formula; symmetry; case; method; remark; result
Sb (0001)–NaCl (110) interface; -; -; ML-r2SCAN+rVV10; this method failed a lab check; interfacial work of separation 0.23 J m⁻²
face-centered cubic magnesium; -; dilute Ru dopant; ML-r2SCAN meta-GGA; -; solution energy referenced to the solute's elemental chemical potential 0.08 eV
Sr5Fe5Te3Se2O30; Cc; -; ML-HSE06 hybrid DFT; -; electronic dielectric constant 3.63
Sr6GeN2Te; Pmn21, no. 31; (120) face; ML-r2SCAN meta-GGA; -; specific surface energy 0.63 J m⁻²